Rough figures, taken from calculations and perturbed at random

Q: What does approximate HSE06 give for a complex of Zn substituting for Si and the Te_Si substitutional defect at nearest-neighbour separation in diamond cubic Si?
A: The (+1/0) level measured from the valence band maximum is -0.31 eV.

Q: What does approximate HSE06 give for C on O's site next to Hf on Zr's site in m-ZrO2?
A: The ε(+4/+3) referenced to the valence band edge is 2.64 eV.